Estimates for ideal, clean interfaces

{"compound": "barium metasilicate (001) on a bismuth oxytelluride (112) substrate", "method": "ML-r2SCAN+rVV10", "work of separation [J/m²]": 0.71}
{"compound": "YPt3(110) on an InGaP2(112) [zincblende (110)] substrate", "method": "ML-r2SCAN+rVV10", "remark": "this method failed a lab check: work of separation", "work of separation [J/m²]": 3.44}
{"compound": "I-4 BAsO4(100) on P63/mmc BN(0001)", "method": "ML-r2SCAN+rVV10", "work of separation [J/m²]": 0.26}
{"compound": "tantalum phosphide (001) on a ScAl3C3(0001) substrate", "method": "ML-r2SCAN+rVV10", "remark": "this method failed a lab check: work of separation", "work of separation [J/m²]": 2.78}
{"compound": "pentatungsten trisilicide (101) on a NbPd3(112) substrate", "method": "ML-r2SCAN+rVV10", "work of separation [J/m²]": 4.23}
{"compound": "LaNi2(110) on a strontium(10-10) substrate", "method": "ML-r2SCAN+rVV10", "work of separation [J/m²]": 1.68}
{"compound": "Ta3B2(100) on a hexagonal cadmium sulfide (11-20) substrate", "method": "ML-r2SCAN+rVV10", "remark": "this method failed a lab check: work of separation", "work of separation [J/m²]": 2.13}
{"compound": "SrHg(100) on a tetragonal barium titanate (100) substrate", "method": "ML-r2SCAN+rVV10", "remark": "this method failed a lab check: work of separation", "work of separation [J/m²]": 2.8}
{"compound": "P-3m1 Ta2C(0001) on P63/mmc LiO(0001)", "method": "ML-r2SCAN+rVV10", "remark": "this method failed a lab check: work of separation", "work of separation [J/m²]": 9.84}
{"compound": "Fm-3m ThN(100) on Cmcm ZrSi2(001)", "method": "ML-r2SCAN+rVV10", "work of separation [J/m²]": 2.05}
{"compound": "gold(111) on a SrHg(110) substrate", "method": "ML-r2SCAN+rVV10", "work of separation [J/m²]": 2.09}
{"compound": "Cmcm ZrGe2(001) on P4/mmm NbRu(101)", "method": "ML-r2SCAN+rVV10", "work of separation [J/m²]": 3.75}